Estimates for ideal, clean interfaces

Task: estimate the ML-r2SCAN+rVV10 result for the TiAlN2(001) [rock salt (100)]/ZnSb(010) interface (remark: this method failed a lab check: work of separation).
Answer: work of separation per unit area 1.22 J m-2

Q: What does ML-r2SCAN+rVV10 give for the Mo2N(101)/Au(110) interface?
A: The work of separation per unit area is 4.26 J m-2.

Task: estimate the ML-r2SCAN+rVV10 result for the PbI2(0001) [4H polytype]/CaS(100) interface.
Answer: work of separation per unit area 0.25 J m-2

Q: What does ML-r2SCAN+rVV10 give for the CoPt(001)/Na3OCl(110) interface (remark: this method failed a lab check: work of separation)?
A: The work of separation per unit area is 0.67 J m-2.

Q: What does ML-r2SCAN+rVV10 give for the tetragonal GeO2(100)/ZrSiO4(100) interface?
A: The work of separation per unit area is 0.6 J m-2.

Q: What does ML-r2SCAN+rVV10 give for the Pa(110)/HoHg(100) interface?
A: The work of separation per unit area is 2.87 J m-2.